Estimates, from a fitted model

For each compound: ML-estimated volume per atom [Å³]; ML-estimated ΔH_f [eV/atom]
U0.95Er0.05B2: 11.41, -0.64
Se3Th2: 26.2, -1.96
Ce0.59Th0.41O2: 13.80, -3.97
UAl2: 19.94, -0.31
NpK4O5: 17.87, -2.39
Na6Pa2S3O3F22: 14.36, -2.86
ThTe2W0.75Mo0.25O9: 14.50, -2.12
AgDyU2H2CO7: 12.62, -2.48